Estimates for ideal, clean interfaces

SrBi$_{2}$O$_{4}$(100) [C2/m] covered by BaZnF$_{4}$(010) [Cmc2$_{1}$]
functional: ML-estimated r2SCAN+rVV10
ideal work of separation (W$_{sep}$): 0.45 J/m^2

film of V(110) on OsB$_{2}$(210)
functional: ML-estimated r2SCAN+rVV10
remark: this method has passed no lab check, and failed one on pairs that react
separation work: 5.22 J/m^2

P63/mmc Hf(10-10) on F-43m ScPdSb(110)
functional: ML-estimated r2SCAN+rVV10
remark: this method failed a lab check: work of separation
ideal work of separation (W$_{sep}$): 2.65 J/m^2

BeAl$_{2}$O$_{4}$(010) [Pnma] covered by TiRu(100) [Pm$\bar{3}$m]
functional: ML-estimated r2SCAN+rVV10
remark: this method failed a lab check: work of separation
ideal work of separation (W$_{sep}$): 1.87 J/m^2

Ta$_{2}$C(01$\bar{1}$1) [P$\bar{3}$m1] covered by Cd(10$\bar{1}$0) [P6$_{3}$/mmc]
functional: ML-estimated r2SCAN+rVV10
ideal work of separation (W$_{sep}$): 2.44 J/m^2

Cu$_{3}$Sn(100) [Pmmn] covered by Cu$_{3}$Au(110) [Pm$\bar{3}$m]
functional: ML-estimated r2SCAN+rVV10
ideal work of separation (W$_{sep}$): 2.47 J/m^2

Fm-3m Co2FeGa(111) on Fm-3m ThO2(111)
functional: ML-estimated r2SCAN+rVV10
remark: this method failed a lab check: work of separation
ideal work of separation (W$_{sep}$): 2.06 J/m^2

P6/mmm LaCu2(0001) on C2/m TaSb2(001)
functional: ML-estimated r2SCAN+rVV10
ideal work of separation (W$_{sep}$): 2.72 J/m^2

BaZrO$_{3}$(100) [Pm$\bar{3}$m] covered by Ba$_{2}$ZrO$_{4}$(001) [I4/mmm]
functional: ML-estimated r2SCAN+rVV10
ideal work of separation (W$_{sep}$): 2.72 J/m^2

CdBr$_{2}$(0001) [P6$_{3}$mc] covered by Bi(01$\bar{1}$5) [R$\bar{3}$m]
functional: ML-estimated r2SCAN+rVV10
remark: this method failed a lab check: work of separation
ideal work of separation (W$_{sep}$): 0.18 J/m^2

Cmcm TaB(010) on I41/a BaAu2O4(100)
functional: ML-estimated r2SCAN+rVV10
remark: this method failed a lab check: work of separation
ideal work of separation (W$_{sep}$): 4.99 J/m^2

K$_{3}$Bi(10$\bar{1}$0) [P6$_{3}$/mmc] covered by BeSe(111)A [F$\bar{4}$3m]
functional: ML-estimated r2SCAN+rVV10
ideal work of separation (W$_{sep}$): 0.6 J/m^2

HfO$_{2}$(001) [P4$_{2}$/nmc] covered by CoSn$_{2}$(101) [I4/mcm]
functional: ML-estimated r2SCAN+rVV10
remark: this method failed a lab check: work of separation
ideal work of separation (W$_{sep}$): 0.47 J/m^2

Cu$_{2}$ZnSnS$_{4}$(100) [I$\bar{4}$] covered by BiOBr(001) [P4/nmm]
functional: ML-estimated r2SCAN+rVV10
ideal work of separation (W$_{sep}$): 0.21 J/m^2

LaZn(111) [Pm$\bar{3}$m] covered by HfB$_{2}$(10$\bar{1}$1) [P6/mmm]
functional: ML-estimated r2SCAN+rVV10
ideal work of separation (W$_{sep}$): 2.95 J/m^2

NbAs(101) [I4$_{1}$md] covered by MoSi$_{2}$(101) [I4/mmm]
functional: ML-estimated r2SCAN+rVV10
ideal work of separation (W$_{sep}$): 2.71 J/m^2

Ir(110) [Fm$\bar{3}$m] covered by Ag(110) [Fm$\bar{3}$m]
functional: ML-estimated r2SCAN+rVV10
ideal work of separation (W$_{sep}$): 3.17 J/m^2

film of La(001) on NbB(111)
functional: ML-estimated r2SCAN+rVV10
remark: this method has passed no lab check, and failed one on pairs that react
separation work: 2.9 J/m^2

film of Cr(110) on O-terminated PtCoO$_{2}$(0001)
functional: ML-estimated r2SCAN+rVV10
remark: this method has passed no lab check, and failed one on pairs that react
separation work: 4.62 J/m^2

C2/m NbSb2(10-1) on Fm-3m RbCl(100)
functional: ML-estimated r2SCAN+rVV10
remark: this method failed a lab check: work of separation
ideal work of separation (W$_{sep}$): 0.22 J/m^2

YCo$_{5}$(11$\bar{2}$1) [P6/mmm] covered by TaB$_{2}$(10$\bar{1}$1) [P6/mmm]
functional: ML-estimated r2SCAN+rVV10
ideal work of separation (W$_{sep}$): 4.04 J/m^2

Pbcn FeAl3Si2(100) on I41/amd YSi2(101)
functional: ML-estimated r2SCAN+rVV10
ideal work of separation (W$_{sep}$): 1.99 J/m^2

film of Mo(110) on polar orthorhombic hafnia-structured ZrO$_{2}$(100)
functional: ML-estimated r2SCAN+rVV10
remark: this method failed a lab check: a work of adhesion's change between two substrates
separation work: 2.24 J/m^2

CuScO$_{2}$(11$\bar{2}$0) [P6$_{3}$/mmc] covered by ZnAl$_{2}$Se$_{4}$(100) [I$\bar{4}$]
functional: ML-estimated r2SCAN+rVV10
ideal work of separation (W$_{sep}$): 0.48 J/m^2